Q: What does an ML model of a dielectric-dependent hybrid + SOC give for the Ba0.5Pb0.5Hf0.5Ti0.5O3/PbTi0.5Zr0.5O3 interface (substrate: SrTiO3(001)) (remark: this method failed a lab check)?
A: The valence band offset (Ba0.5Pb0.5Hf0.5Ti0.5O3 relative to PbZr0.5Ti0.5O3) is -0.29 eV.

Q: What does an ML model of a dielectric-dependent hybrid + SOC give for the LaScO3/BaSn0.5Hf0.5O3 interface (substrate: PbHfO3(001)) (remark: this method failed a lab check)?
A: The valence band offset (LaScO3 relative to BaHf0.5Sn0.5O3) is 0.51 eV.

Task: estimate the ML model of a dielectric-dependent hybrid + SOC result for the KNbO3/SrZrO3 interface (substrate: SrHfO3(001)) (remark: this method failed a lab check).
Answer: valence band offset (KNbO3 relative to SrZrO3) 0.76 eV

Task: estimate the ML model of a dielectric-dependent hybrid + SOC result for Ba0.5Sr0.5ZrO3/Sr0.5Pb0.5HfO3 on K0.5Na0.5TaO3(001) (remark: this method failed a lab check).
Answer: valence band offset (Ba0.5Sr0.5ZrO3 relative to Sr0.5Pb0.5HfO3) -1.18 eV

Q: What does an ML model of a dielectric-dependent hybrid + SOC give for the LaAlO3/NaTaO3 interface (substrate: KTaO3(001)) (remark: this method failed a lab check)?
A: The valence band offset (LaAlO3 relative to NaTaO3) is 0.19 eV.

Q: What does an ML model of a dielectric-dependent hybrid + SOC give for the KNbO3/YInO3 interface (substrate: CaZr0.5Ge0.5O3(001)) (remark: this method failed a lab check)?
A: The valence band offset (KNbO3 relative to YInO3) is -0.19 eV.

Task: estimate the ML model of a dielectric-dependent hybrid + SOC result for the LaLu0.5Ga0.5O3/KTaO3 interface (substrate: KTaO3(001)) (remark: this method failed a lab check).
Answer: valence band offset (LaGa0.5Lu0.5O3 relative to KTaO3) 0.32 eV

Task: estimate the ML model of a dielectric-dependent hybrid + SOC result for the β-Ga1.5In0.5O3/β-Al0.25In0.5Ga1.25O3 interface (substrate: β-Al0.5In0.5GaO3(001)) (remark: this method failed a lab check).
Answer: valence band offset (β-In0.5Ga1.5O3 relative to β-Al0.25In0.5Ga1.25O3) -0.07 eV

Task: estimate the ML model of a dielectric-dependent hybrid + SOC result for the NaSb0.75Ta0.25O3/La0.5Y0.5Al0.25Sc0.75O3 interface (substrate: KTa0.5Sb0.5O3(001)) (remark: this method failed a lab check).
Answer: valence band offset (NaTa0.25Sb0.75O3 relative to La0.5Y0.5Al0.25Sc0.75O3) -0.55 eV

Q: What does an ML model of a dielectric-dependent hybrid + SOC give for the Sr0.5Pb0.5Zr0.5Sn0.5O3/K0.5Ag0.5Nb0.75Sb0.25O3 interface (substrate: CaTiO3(001)) (remark: this method failed a lab check)?
A: The valence band offset (Sr0.5Pb0.5Zr0.5Sn0.5O3 relative to K0.5Ag0.5Nb0.75Sb0.25O3) is 0.63 eV.

Task: estimate the ML model of a dielectric-dependent hybrid + SOC result for the SrZr0.25Hf0.75O3/BaZrO3 interface (substrate: SrHfO3(001)) (remark: this method failed a lab check).
Answer: valence band offset (SrHf0.75Zr0.25O3 relative to BaZrO3) -0.13 eV

Q: What does an ML model of a dielectric-dependent hybrid + SOC give for the β-AlGaO3/β-In0.5Al1.5O3 interface (substrate: β-Al0.5Ga1.5O3(−201)) (remark: this method failed a lab check)?
A: The valence band offset (β-AlGaO3 relative to β-Al1.5In0.5O3) is -0.19 eV.